compound; theory; remark; result
P-62m Pd2Si(11-21) on Pbcm TlF(001), fit 3; ML-r²SCAN+rVV10; this method failed a lab check; ideal work of separation 0.8 J/m²
amorphous Hf76Sr24 oxynitride with 29% N; ML-r²SCAN+rVV10; a learned potential made the glass; density (d) 8.3 g cm⁻³